# Estimates from a network trained on simulations

ML-r2SCAN+rVV10 run on amorphous Nb-Ag-S-Ni (25 at.% Ag, 12 at.% S and 6 at.% Ni, balance Nb) (remark: a learned potential made the glass) finished: mass per unit volume = 8.47 g/cc
ML-r²SCAN run on amorphous Ge29.4Al8.8O41.4N20.4 (remark: a learned potential made the glass) finished: estimated electronic gap counting tail states = 2.77 eV
ML-r²SCAN run on Mn in P4132, W at infinite dilution finished: dissolution energy from the elemental solute = 0.62 eV
ML-r2SCAN+rVV10 run on Ag2BaCaI6 in Cmc21 finished: effective mass of electrons = 0.43 mₑ
ML-r2SCAN, quasi-harmonic to first order run on LaZrNi8B2 in P6/mmm finished: r2SCAN-calculated average linear thermal expansivity at room temperature = 10.1 10⁻⁶/K
ML-r2SCAN+rVV10 with HSE06 band edges run on monoclinic strontium dialuminate (110) covered by tetragonal titanium aluminide (001), fit 2 (remark: this method failed a lab check) finished: Φ_Bn = 1.01 eV
ML-r²SCAN run on Ta2Rh3Pt3 in Immm finished: estimated band gap E_g = 0.00 eV
ML-r2SCAN+rVV10 run on Rb4LaAc3S8 in P-62m, neutral S vacancy (VS), S-rich finished: defect formation energy = 5.21 eV
ML-r2SCAN and r2SCAN+rVV10 run on Cs42K6Zn7HgAs16Se8 in R-3m finished: electronic contribution to the dielectric constant = 4.63
ML-r²SCAN run on CoPd2Be3 in P-3m1, (10-11) surface plane finished: surface energy γ = 2.39 J/m^2
ML-r²SCAN run on Nb21V3Ga6Ni2 in P4/mmm finished: estimated band gap E_g = 0.00 eV
ML-r²SCAN run on CoPtTe in P213, neutral Co vacancy (VCo), Co-rich finished: defect formation energy = -0.05 eV
ML-r2SCAN+U run on Ca2YMoO6 in P21/c finished: bulk modulus B_0 = 150 GPa
ML-r²SCAN run on AgIrS2 in R-3m, (01-12) surface plane finished: E_vac − E_VBM = 5.36 eV
an ML model of a learned potential run on amorphous S-Te-Si-Ga-Se (13 at.% Te, 11 at.% Si, 10 at.% Ga and 4 at.% Se, balance S) finished: density (d) = 2.87 g/cc
ML-r²SCAN run on a-HfO2/ReTi interface (remark: a learned potential made the glass; this method failed a lab check) finished: effective metal work function = 3.70 eV
ML-r²SCAN run on MgCr2S4 in Fd-3m, at 300 K finished: lattice thermal conductivity without isotope scattering = 21.4 W/mK
ML-r2SCAN+rVV10 run on Y2AgSi2 in P4/mbm, (211) surface finished: workfunction = 3.71 eV
ML-r²SCAN run on Mg13Al16 in I-43m, (211) surface finished: surface energy γ = 0.78 J/m^2
ML-r2SCAN with HSE06 band edges run on VNi2 on F-terminated diamond(110) (remark: this method failed a lab check) finished: Φ_Bn = 0.99 eV
ML-r²SCAN run on InGaO3 in Pnma, (001) surface plane finished: E_vac − E_VBM = 6.85 eV
ML-r2SCAN+rVV10 with HSE06 band edges run on MgHgZn2Se4 in I-42m, Tm on Mg's site, in the growth that favours it most (remark: further charges may be stable) finished: defect formation enthalpy with the Fermi energy at midgap = 0.87 eV
ML-GW (G0W0@r2SCAN) run on C12H14N2O8S2 in P21/c finished: estimated band gap E_g = 5.76 eV
ML-r²SCAN run on CsCoAs in P4/nmm, (001) surface finished: workfunction = 1.99 eV